Crystal & Symmetry & Functional & Result \\
\hline
Yb8Ho8Ga7Sn & P-1 & ML-r2SCAN & absorptive part of the interband relative permittivity at 2 eV 20.5 \\
B$_{4}$CuLa$_{2}$Zn$_{3}$ & #115 & ML-r2SCAN & bulk modulus divided by modulus of rigidity 1.57 \\
Co$_{10}$IrLa$_{12}$Sc$_{4}$Zr & #1 & ML-r2SCAN & localized surface plasmon resonance quality factor −ε$_{1}$/ε$_{2}$ at 633 nm 0.05 \\
B$_{11}$H$_{14}$OP$_{2}$ & #15 & ML-r²SCAN+rVV10 & energy separation between the two highest valence bands 0.002 eV \\